Estimates from a network trained on simulations (not first-principles results):

When CaRh4Zn2Si (space group P4/mmm) is calculated with ML-r2SCAN, the smallest eigenvalue of the unscreened plasma frequency tensor is 4.39 eV. We ran ML-r2SCAN on TiPd2Pt (space group No. 119) and found that its atomization energy per atom with SOC is 5.23 eV per atom.